Learned estimates of DFT results for materials that may not exist (not simulated directly):

With ML-r2SCAN, we obtain for a RhSi/6H-SiC(000-1) stack an interface energy E_int of 1.75 J/m2.
With ML-r2SCAN, we obtain for CrSi on BeTe(110) an interface energy E_int of 1.95 J/m2.